Machine-learning estimates for known or invented materials (not simulated directly).

ML-r²SCAN+rVV10 run on C22F16Cl2N6O4 (#2) finished: effective mass of electrons = 6.0 m0
ML-r2SCAN run on Fe3Ga2Se2 (C2/m) finished: predicted band gap Eg = 0.00 eV
ML-r2SCAN run on Al4K3Si2Ge3As5 (#1) finished: average LTC at room temperature excluding isotope scattering, from r2SCAN Boltzmann transport calculations = 2.11 W/m·K
ML-r2SCAN run on intermetallic Ti4Co3Pd (#166) finished: shear modulus = 66 GPa
ML-r²SCAN with HSE06 band edges run on K2NaTcO4 (I-4), Ga on O's site (remark: further charges may be stable) finished: ε(+1/0) − Ev = 1.13 eV
ML-r²SCAN+rVV10 run on amorphous 83SiO2-17Nb2O5 (mol%) (remark: a learned potential made the glass) finished: density = 2.79 g/cm³
ML-r²SCAN+rVV10 with HSE06 band edges run on cubic Al(111) on a tetragonal Cu2ZnSiTe4(001) substrate (remark: this method failed a lab check) finished: ΦBn = 0.31 eV
ML-HSE06 run on RhGeRuO6 (#102) finished: predicted band gap Eg = 1.18 eV